Formula & Theory & Remark & Mass density [g/cm^3] \\
\hline
glassy (Ga$_{2}$O$_{3}$)$_{0.418}$(In$_{2}$O$_{3}$)$_{0.221}$(ZrO$_{2}$)$_{0.361}$ & ML-r²SCAN+rVV10 & a learned potential made the glass & 5.7 \\
glassy (Ta$_{2}$O$_{5}$)$_{0.63}$(Al$_{2}$O$_{3}$)$_{0.37}$ & ML-r²SCAN+rVV10 & a learned potential made the glass & 6.4 \\
melt-quenched amorphous Ir$_{75}$Zn$_{25}$ (at.%) & ML-r²SCAN & a learned potential made the glass & 15.4 \\
amorphous Al51Sn29Zn20 oxide & ML-r²SCAN+rVV10 & a learned potential made the glass & 4.8 \\
amorphous In57Si35Ga8 oxide & ML-r²SCAN+rVV10 & a learned potential made the glass & 5.1 \\
glassy Hf$_{0.94}$Lu$_{0.06}$O$_{1.026}$N$_{0.629}$ & ML-r²SCAN+rVV10 & a learned potential made the glass & 10.0 \\
glassy (TiO$_{2}$)$_{0.701}$(Ga$_{2}$O$_{3}$)$_{0.299}$ & ML-r²SCAN+rVV10 & a learned potential made the glass & 4.4 \\
glassy B$_{0.73}$Hf$_{0.16}$Si$_{0.06}$P$_{0.05}$O$_{1.492}$N$_{0.112}$ & ML-r²SCAN+rVV10 & a learned potential made the glass & 3.3 \\